Values estimated by a neural network for known or invented materials.

| crystal | symmetry | method | result |
|---|---|---|---|
| Ca<sub>2</sub>Al<sub>3</sub>Zn<sub>23</sub>Cr<sub>3</sub> | P2<sub>1</sub> | ML-r²SCAN | free-carrier plasma frequency 2.55 eV |
| Ba<sub>2</sub>Sr<sub>3</sub>Al<sub>5</sub>W | I-4m2 | ML-r²SCAN | G-modulus 18.1 GPa |